Machine-learning estimates for known or invented materials:

amorphous Sr0.51Si0.39Ta0.07La0.03O1.51; an ML model of a learned potential; density: 4.2 g cm⁻³
amorphous Mg0.56Si0.44O1.44; an ML model of a learned potential; density: 2.7 g cm⁻³
amorphous Ga4S31Sb15Se50; an ML model of a learned potential; density: 4.0 g cm⁻³
amorphous As6Sb13Si81; an ML model of a learned potential; density: 4.0 g cm⁻³
amorphous Si0.56Y0.33La0.11OxNy (N/(N+O) = 0.37); an ML model of a learned potential; density: 4.2 g cm⁻³
amorphous Si0.78Ta0.22OxNy (N/(N+O) = 0.07); an ML model of a learned potential; density: 3.4 g cm⁻³
amorphous La0.56Si0.44OxNy (N/(N+O) = 0.16); an ML model of a learned potential; density: 5.0 g cm⁻³
amorphous Mg71Si17Al12 oxide; an ML model of a learned potential; density: 2.9 g cm⁻³
amorphous Ti35Mg34Sr31 oxide; an ML model of a learned potential; density: 4.0 g cm⁻³
amorphous Sc0.49Si0.36Y0.15O1.68; an ML model of a learned potential; density: 3.5 g cm⁻³
amorphous Ga38S47Si15; an ML model of a learned potential; density: 3.2 g cm⁻³
amorphous Si66La19Sr15 oxide; an ML model of a learned potential; density: 3.5 g cm⁻³
amorphous As15Si10Te67Se8; an ML model of a learned potential; density: 5.1 g cm⁻³
amorphous Ge14Se86; an ML model of a learned potential; density: 4.0 g cm⁻³
amorphous As40La36Al13Mg11 oxynitride with 26% N; an ML model of a learned potential; density: 5.0 g cm⁻³
amorphous Si0.42Y0.35Sc0.23O1.71; an ML model of a learned potential; density: 3.7 g cm⁻³
amorphous Mg56Si38La6 oxynitride with 8% N; an ML model of a learned potential; density: 3.1 g cm⁻³
amorphous La0.49Al0.4Si0.11O1.555; an ML model of a learned potential; density: 4.7 g cm⁻³
amorphous Si0.5Mg0.5OxNy (N/(N+O) = 0.23); an ML model of a learned potential; density: 2.8 g cm⁻³
amorphous Si72Ta14Sc14 oxynitride with 25% N; an ML model of a learned potential; density: 3.5 g cm⁻³
amorphous Al0.62Mg0.26Si0.12O1.43; an ML model of a learned potential; density: 2.8 g cm⁻³
amorphous Y60Al40 oxide; an ML model of a learned potential; density: 4.4 g cm⁻³
amorphous La48Si30Sc22 oxynitride with 30% N; an ML model of a learned potential; density: 5.0 g cm⁻³
amorphous As36Ge3Se48Te13; an ML model of a learned potential; density: 4.5 g cm⁻³